1. Pmmn Cu3Sn(100) on I4/mcm Ni2B(101): ML-r2SCAN+rVV10 (remark: this method failed a lab check) interfacial work of separation 3.37 J/m²
2. LaYO3(110) (Pnma) deposited on Rb2PtC2(10-10) (P-3m1): ML-r2SCAN+rVV10 (remark: this method failed a lab check) interfacial work of separation 0.67 J/m²
3. Pmc21 ScAlN2(100) [wurtzite (11-20)] on Pn-3m SiC2N4(111), fit 3: ML-r2SCAN+rVV10 (remark: this method failed a lab check) interfacial work of separation 1.45 J/m²
4. TaO2(110) (P4_2/mnm) deposited on TiNi(001) (Pnma): ML-r2SCAN+rVV10 (remark: this method failed a lab check) interfacial work of separation 2.66 J/m²
5. Pnma SrHfO3(001) on Pnnm CaCl2(010): ML-r2SCAN+rVV10 (remark: this method failed a lab check) interfacial work of separation 1.18 J/m²
6. TmTl(111) (Pm-3m) deposited on WSe2(0001) (P6_3/mmc): ML-r2SCAN+rVV10 (remark: this method failed a lab check) interfacial work of separation 0.81 J/m²
7. Pt(100) (Fm-3m) deposited on PbZrO3(100) (Pbam): ML-r2SCAN+rVV10 (remark: this method failed a lab check) interfacial work of separation 1.24 J/m²
8. Al(111) (Fm-3m) deposited on WC(10-10) (P-6m2), fit 2: ML-r2SCAN+rVV10 (remark: this method failed a lab check) interfacial work of separation 3.68 J/m²